Predictions of a model fitted to DFT for possibly hypothetical materials (not calculations)

According to ML-r2SCAN, La6RuNiIn2 (R-3) has an enthalpy of formation of -0.39 eV per atom.
According to ML-r2SCAN, CsMn (Pm-3m) has an enthalpy of formation of 0.26 eV per atom.
At the ML-r2SCAN level, V7Sb4 (P6_3/mmc) shows an enthalpy of formation of -0.20 eV per atom.
At the ML-r2SCAN level, Y3Zn9Ga2 (Immm) shows an enthalpy of formation of -0.41 eV per atom.
According to ML-r²SCAN+rVV10, LiCaBrCl2 (P21/m) has an enthalpy of formation of -2.34 eV per atom.
According to ML-r2SCAN, TiVCu4Si2 (P4/mmm) has an enthalpy of formation of -0.23 eV per atom.
At the ML-r²SCAN+U level, SbIr2O6 (Pc) shows an enthalpy of formation of -1.15 eV per atom.
At the ML-r2SCAN level, MgNiBa4 (Cmcm) shows an enthalpy of formation of 0.04 eV per atom.